| compound | symmetry | functional | minimum principal-axis bare plasma energy ħω_p,min [eV] |
|---|---|---|---|
| Ba<sub>2</sub>Ag<sub>4</sub>In<sub>3</sub>Fe | P-4m2 | ML-r2SCAN | 2.4 |
| Mg<sub>5</sub>Au<sub>4</sub>Ga | P4/mmm | ML-r2SCAN | 7.6 |
| BrInAl3 | P2_1/m | ML-r2SCAN | 3.3 |
| Y<sub>5</sub>Se<sub>5</sub>S<sub>2</sub> | C2/m | ML-r²SCAN+rVV10 | 0.9 |
| NiPd<sub>6</sub>Zn | P4/mmm | ML-r2SCAN | 5.0 |
| Li4B3C5 | I4/mmm | ML-r2SCAN | 1.6 |
| ordered Sr<sub>0.25</sub>Ba<sub>0.75</sub>In | P4/mmm | ML-r2SCAN | 3.3 |
| Ba3Sr3Al9Au4 | I-42m | ML-r2SCAN | 1.7 |